Formula, Theory, Remark, ΔEv (Al0.375Ga0.625Sb relative to Hg0.125Cd0.875S0.6875Se0.3125) [eV]
Al0.375Ga0.625Sb/Hg0.125Cd0.875S0.6875Se0.3125 heterojunction on a (001) GaSb substrate, ML-HSE06 + SOC, this method failed a lab check, 1.41